# Properties predicted by machine learning for known or invented materials (not simulated directly)

ML-r²SCAN predicts that Ac11Cr4O26 (P-1) has a bulk modulus B of 111 GPa.
ML-r²SCAN predicts that Ge in dilute solid solution in face-centered tetragonal In has a ΔH_sol (elemental solute reference) of 0.7 eV.